Estimates, from a fitted model

# ML-estimated shear modulus G [GPa]; ML-estimated formation enthalpy [eV per atom]; ML-estimated volume per atom [Å³ per atom]; ML-estimated melting point [K]
In2BeSiAs4: 40.0 -0.26 22.9 1274
Fe₂.₆₈Bi₀.₃O₄: 63 -1.62 10.77 1603
PdTiNb (Im3̄m): 51 -0.36 16.37 1679
Fe₀.₄₂Ni₄Sb₁₀.₈Sn₁.₂: 44.3 -0.18 22.0 987
Si0.024Al0.776Fe6.32W0.88: 84 -0.04 12.21 1577
Cr₂VNbO₈: 77 -2.53 11.58 1934
BiAs (R3m): 20.6 -0.05 28.0 728
Bi₇Te₁₀: 18.0 -0.16 33.9 856